These calculated values have been blurred a little, so none is exact

monoclinic ZrO2, chlorine substituting for oxygen next to an yttrium atom occupying a zirconium site | approximate HSE06 | transition level above valence band (0/-1) 4.93 eV
monoclinic Ga2O3, Al substituting for Ga and one C atom in place of a host O atom side by side | approximate HSE06 | ε(0/-1) above the valence band maximum 3.31 eV
wurtzite AlN in P63mc, Mg atom occupying an Al site paired with S at a N site | approximate HSE06 (remark: at or just beyond a band edge in HSE06) | 0/-1 charge-state transition energy above the VBM 5.48 eV
alpha-Al2O3 in R-3c, nearest-neighbour configuration of one Cl atom in place of a host O atom and Cl substituting for O | approximate HSE06 | transition level above valence band (+2/0) 7.04 eV
monoclinic HfO2, Nb occupying one Hf site in the first coordination shell of the Lu_Hf substitutional defect | approximate HSE06 | location of ε(+1/0) above the valence band edge 0.18 eV
B1 MgO, F on O's site next to Ti on Mg's site | approximate HSE06 | transition level above valence band (+3/+2) 2.19 eV
InGaZnO4 in P2/m, Li at a site normally held by Zn with one Li atom in place of a host Zn atom as its nearest neighbour, an ordered alloy | approximate HSE06 (remark: the host may rearrange around Li_Zn–Li_Zn(0)) | 0/-1 charge-state transition energy above the VBM 0.34 eV
bulk 2H-WSe2, Mo-on-W substitution adjacent to substitutional N on the Se site | approximate HSE06 (remark: at or just beyond a band edge in HSE06) | ε(+1/0) − E_V -0.31 eV
bixbyite In2O3, N on the O sublattice immediately neighbouring a single Mg atom replacing In | approximate HSE06 | +2/+1 ionization level above the VBM 1.89 eV
beta-Si3N4 in P63/m, carbon substituting for silicon | approximate HSE06 | transition level for +1/0 relative to the VBM 0.04 eV
hexagonal La2O3 in P-3m1, nearest-neighbour pair of Zr substituting for La and a single Si atom replacing La | approximate HSE06 (remark: the host may rearrange around Si_La–Zr_La(+3)) | ε(+3/+2) referenced to the valence band edge 0.88 eV
4H-SiC in P63mc, Be in place of one Si atom next to P replacing a Si atom | approximate HSE06 (remark: at or just beyond a band edge in HSE06) | thermodynamic charge transition level (+1/0) from the valence band 0.39 eV
zinc-blende GaAs in F-43m, silicon on the arsenic site beside beryllium on the gallium site | approximate HSE06 | ε(0/-1) referenced to the valence band edge 0.19 eV
cubic Sc2O3, substitutional Al on the Sc sublattice paired with a Mg atom occupying a Sc site | approximate HSE06 (remark: the host may rearrange around Al_Sc–Mg_Sc(+1); the host may rearrange around Al_Sc–Mg_Sc(+2)) | ε(+2/+1) above the valence band maximum 0.9 eV
BN in F-43m, nearest-neighbour pair of C occupying one B site and S substituting for N | approximate HSE06 (remark: C_B–S_N can rearrange into a lower defect) | E(+2/+1) − E_VBM 4.21 eV
zinc-blende InP, Mg on In's site next to a vacancy of P | approximate HSE06 (remark: at or just beyond a band edge in HSE06) | 0/-1 level relative to the VBM 1.48 eV
rutile GeO2 in P42/mnm, vacancy of Ge next to interstitial H | approximate HSE06 (remark: v_Ge–H_i can rearrange into a lower defect) | ε(-2/-3) − E_V 2.01 eV
wurtzite GaN in P63mc, nearest-neighbour pair of a single P atom replacing N and Sc occupying one Ga site | approximate HSE06 | E(+1/0) − E_VBM -0.29 eV
zircon, ZrSiO4, nearest-neighbor pair of a hydrogen atom at an interstitial site and a missing zirconium atom | approximate HSE06 | transition level above valence band (-1/-3) 1.95 eV
tungstenite (WS2) in P63/mmc, nearest-neighbor pair of a vacancy on the W site and O replacing a S atom | approximate HSE06 | transition level above valence band (-1/-2) 0.64 eV
silicon, Au on Si's site next to C on Si's site | approximate HSE06 (remark: at or just beyond a band edge in HSE06) | position of the -1/-2 level above the VBM 1.73 eV
cubic Y2O3, extra, interstitial oxygen atom | approximate HSE06 | E(+1/0) − E_VBM 1.16 eV
α-quartz SiO2, As on Si's site next to a vacancy of Si | approximate HSE06 (remark: As_Si–v_Si(-1) has rearranged away from the named sites; the host may rearrange around As_Si–v_Si(-1)) | transition level for 0/-1 relative to the VBM 3.53 eV
wurtzite BeO, complex of a missing beryllium atom and a beryllium vacancy | approximate HSE06 (remark: v_Be–v_Be can rearrange into a lower defect) | location of ε(0/-1) above the valence band edge 1.63 eV